README: all listed values are machine-learned estimates of what the stated method would give and should not be cited as calculations or measurements. Some random noise has been added.

With exchange and correlation described by ML-estimated HSE06 hybrid DFT, the binding energy (positive if they attract) (between neutral defects) for a vacant La site adjacent to vanadium on the La site in hexagonal lanthanum sesquioxide is 4.6 eV.
As for the $\mathrm{V_{Ca}}$-$\mathrm{Ni_{Ca}}$ associate in CaF$_{2}$ (Fm-3m, cubic), the binding energy E$_{b}$ for neutral defects (positive means attraction) with ML-estimated HSE06 hybrid DFT comes out at 5.94 eV.
[ML-estimated HSE06 hybrid DFT] The binding energy Eb for neutral defects (positive = bound) for interstitial O next to interstitial vanadium in beta-Si3N4 (P63/m) is 5.9 eV.
For the complex formed by nitrogen substituting for oxygen and selenium substituting for oxygen in cubic yttria (Ia3̄), the pairing energy (isolated defects minus complex) for neutral defects at the ML-estimated HSE06 hybrid DFT level of theory is about 0.1 eV.
For Mo on Y's site next to interstitial Mn in cubic Y2O3 (Ia-3), we find the ML-estimated HSE06 hybrid DFT complex binding energy (energy cost of separating the pair) for neutral defects to be 2.9 eV.
If you need the binding energy (positive if they attract) (between neutral defects) for the complex formed by a chromium substitutional on gallium and chromium at an interstitial site (Cr_Ga–Cr_i) in wurtzite GaN (P63mc, No. 186), ML-estimated HSE06 hybrid DFT gives about 2.12 eV.
The ML-estimated HSE06 hybrid DFT prediction for the binding energy (positive if they attract) (between neutral defects) of Na_i–Hf_Ti in rutile (titanium dioxide) is 0.8 eV.
Evaluating the complex binding energy for neutral defects (positive if bound) for the Br_O–Cr_Sn complex in α-tin monoxide with ML-estimated HSE06 hybrid DFT gives 1.7 eV.
For the pair binding energy (neutral defects, energy released on pairing) of the Bi_O–Bi_Ga pair in monoclinic Ga2O3, ML-estimated HSE06 hybrid DFT yields 1.58 eV.
If ML-estimated HSE06 hybrid DFT is used for the Cl-Al pair (Cl$_{\mathrm{i}}$–Al$_{\mathrm{i}}$) in cubic scandium oxide (Ia$\bar{3}$), the resulting pairing energy (isolated defects minus complex) for neutral defects is 5.57 eV.
For the In_Ti–Nb_i center in anatase TiO2, ML-estimated HSE06 hybrid DFT gives the binding energy (positive if they attract) (between neutral defects) as about 3.7 eV.
The predicted pair binding energy (neutral charge states, negative if unbound) for an extra W atom on the monolayer trapped at the V_Te defect in ML MoTe2, using ML-estimated HSE06 hybrid DFT, is 1.4 eV.
Turning to the Fe-Ta pair (Fe_i–Ta_i) in wurtzite GaN, the ML-estimated HSE06 hybrid DFT Eb (neutral pair from neutral constituents, positive if bound) amounts to 2.3 eV.
ML-estimated HSE06 hybrid DFT predicts the binding energy (positive if they attract) (between neutral defects) for the Na-Zr pair (NaSi–ZrHf) in hafnon (HfSiO4) to be about 0.60 eV.
